Surrogate-model predictions

Task: estimate the estimated DFT-HSE06 result for Ge on Si's site next to Nb on Si's site in beta-Si3N4 [P63/m] (remark: shallow levels aren't counted).
Answer: transition level above valence band (-2/-3) 5.32 eV

Q: What does ML-DFT-HSE06 give for diffusion of interstitial bromine in tetragonal SnO (-1 charge state)?
A: The migration barrier is 0.25 eV.

Q: What does ML-DFT-HSE06 give for a pair made of beryllium on the germanium site and tantalum on the germanium site in rutile GeO2 [P4_2/mnm, tetragonal] (remark: shallow levels aren't counted)?
A: The transition level below conduction band (+1/0) is 3.3 eV.

Q: What does estimated DFT-r2SCAN give for carbon-vacancy-assisted migration of carbon-site tungsten in 3C-SiC (+2 charge state)?
A: The migration barrier is 5.57 eV.

Q: What does ML-DFT-HSE06 give for a pair made of hafnium on the gallium site and an interstitial hydrogen atom in GaN?
A: The binding energy (positive if they attract) (between neutral defects) is 1.92 eV.

Task: estimate the estimated DFT-HSE06 result for a pair made of an interstitial hydrogen atom and an interstitial lithium atom in monoclinic Ga2O3.
Answer: binding energy (positive if they attract) (H_i(+1) + Li_i(+1) + 2 e⁻ → H_i–Li_i(0)) 0.03 eV

Q: What does surrogate DFT-HSE06 give for a pair made of bismuth at a substitutional site and nitrogen at a substitutional site in C [Fd-3m, cubic] (remark: shallow levels aren't counted)?
A: The transition level above valence band (-1/-2) is 4.97 eV.

Q: What does ML-predicted DFT-HSE06 give for a pair made of an interstitial cobalt atom and an interstitial iron atom in GaP?
A: The binding energy (positive if they attract) (Co_i(+1) + Fe_i(0) → Co_i–Fe_i(+1)) is 0.31 eV.

Task: estimate the ML-DFT-HSE06 result for a pair made of an oxygen vacancy and a native zirconium interstitial in HfZrO4 [Pc, monoclinic] (an ordered alloy) (remark: shallow levels aren't counted).
Answer: transition level below conduction band (+2/+1) 1.37 eV

Task: estimate the ML-DFT-HSE06 result for Ge on Mo's site next to Na on Mo's site in 2H-MoS2 [P63/mmc] (remark: shallow levels aren't counted).
Answer: transition level below conduction band (0/-1) 1.42 eV

Task: estimate the ML-estimated DFT-HSE06 result for a pair made of aluminum on the hafnium site and fluorine on the oxygen site in zircon-type HfSiO4.
Answer: binding energy (positive if they attract) (Al_Hf(0) + F_O(+1) → Al_Hf–F_O(+1)) 0.47 eV

Task: estimate the ML-estimated DFT-HSE06 result for a pair made of an interstitial potassium atom and a native oxygen interstitial in hexagonal La2O3.
Answer: binding energy (positive if they attract) (between neutral defects) 2.63 eV

Q: What does ML-estimated DFT-HSE06 give for a pair made of lanthanum at a substitutional site and an interstitial cobalt atom in Si (remark: shallow levels aren't counted)?
A: The transition level below conduction band (+1/0) is 0.66 eV.

Q: What does surrogate DFT-HSE06 give for a pair made of arsenic on the oxygen site and an interstitial vanadium atom in rhombohedral LaAlO3 [R-3c, rhombohedral] (remark: shallow levels aren't counted)?
A: The transition level below conduction band (0/-1) is 0.76 eV.

Task: estimate the estimated DFT-HSE06 result for a pair made of silicon on the oxygen site and an interstitial iron atom in InGaZnO4 [P2/m, monoclinic] (an ordered alloy).
Answer: binding energy (positive if they attract) (Si_O(+1) + Fe_i(+1) → Si_O–Fe_i(+2)) 1.4 eV

Task: estimate the ML-DFT-r2SCAN result for Cr migration by the interstitial mechanism in In2O3 [Ia-3] (bixbyite, charge +4).
Answer: migration barrier 1.28 eV

Q: What does surrogate DFT-HSE06 give for a pair made of gallium on the silicon site and an interstitial hydrogen atom in low quartz (SiO2)?
A: The binding energy (positive if they attract) (Ga_Si(-1) + H_i(-1) → Ga_Si–H_i(-2)) is -0.81 eV.

Task: estimate the ML-estimated DFT-HSE06 result for a pair made of phosphorus on the aluminum site and an interstitial nickel atom in theta-Al2O3.
Answer: binding energy (positive if they attract) (P_Al(0) + Ni_i(0) → P_Al–Ni_i(0)) 1.15 eV

Q: What does estimated DFT-HSE06 give for a pair made of nickel on the scandium site and an interstitial vanadium atom in cubic Sc2O3 [Ia-3, cubic] (remark: shallow levels aren't counted)?
A: The transition level above valence band (-1/-2) is 4.78 eV.

Q: What does ML-DFT-HSE06 give for a pair made of beryllium on the germanium site and vanadium on the silicon site in zinc-blende SiGe [F-43m, cubic] (an ordered alloy)?
A: The binding energy (positive if they attract) (Be_Ge(-2) + vanadium_Si(0) → Be_Ge–vanadium_Si(-2)) is 0.16 eV.

Q: What does surrogate DFT-r2SCAN give for Cr migration by the interstitial mechanism in Y3Al5O12 [Ia-3d] (garnet, charge +2)?
A: The migration barrier is 0.93 eV.

Task: estimate the ML-estimated DFT-HSE06 result for diffusion of interstitial silicon in polar orthorhombic HfO2 (+2 charge state).
Answer: migration barrier 1.81 eV

Task: estimate the surrogate DFT-HSE06 result for a pair made of arsenic on the oxygen site and tungsten on the zirconium site in monoclinic ZrO2 (remark: shallow levels aren't counted).
Answer: transition level above valence band (-1/-2) 4.86 eV

Q: What does surrogate DFT-r2SCAN give for diffusion of interstitial chromium in fluorite-type CaF2 (neutral)?
A: The migration barrier is 0.96 eV.

Task: estimate the estimated DFT-HSE06 result for zinc-vacancy-assisted migration of zinc-site silicon in ZnTe (neutral).
Answer: migration barrier 1.92 eV

Q: What does surrogate DFT-HSE06 give for a pair made of strontium on the boron site and an interstitial manganese atom in BN [F-43m, cubic]?
A: The binding energy (positive if they attract) (Sr_B(-1) + Mn_i(+1) → Sr_B–Mn_i(0)) is 1.74 eV.

Task: estimate the ML-DFT-HSE06 result for a pair made of nitrogen on the oxygen site and an interstitial lithium atom in cubic Y2O3 [Ia-3, cubic] (remark: shallow levels aren't counted).
Answer: transition level above valence band (+1/0) 1.98 eV

Q: What does ML-DFT-HSE06 give for a pair made of lanthanum on the gallium site and a gallium vacancy in GaAs (remark: shallow levels aren't counted)?
A: The transition level above valence band (-1/-2) is 0.61 eV.

Task: estimate the surrogate DFT-HSE06 result for Cl on N's site next to W on Al's site in wurtzite AlN [P63mc].
Answer: binding energy (positive if they attract) (Cl_N(0) + W_Al(-2) → Cl_N–W_Al(-2)) 2.4 eV

Task: estimate the ML-estimated DFT-HSE06 result for a pair made of niobium on the tungsten site and rhenium on the tungsten site in tungstenite (WS2) [P6_3/mmc, hexagonal].
Answer: binding energy (positive if they attract) (Fermi level at mid-gap) 0.43 eV

Q: What does ML-predicted DFT-HSE06 give for a pair made of silicon on the aluminum site and zirconium on the aluminum site in AlAs?
A: The binding energy (positive if they attract) (Fermi level at mid-gap) is -0.26 eV.

Task: estimate the ML-predicted DFT-HSE06 result for a pair made of hafnium on the gallium site and antimony on the indium site in CuAu-I ordered InGaAs2 [P-4m2, tetragonal] (an ordered alloy) (remark: shallow levels aren't counted).
Answer: transition level above valence band (+3/+1) 0.53 eV